Values estimated by a neural network for known or invented materials (not simulated directly)

Compound  Space group  Functional  Result
a-Ge13Si25Se62  -  an ML model of a learned potential  ρ 3.43 g/cc
(001) Cs1 Ge2 I5 surface  I4/mcm, No. 140  ML-r2SCAN+rVV10  E_vac − E_VBM 4.76 eV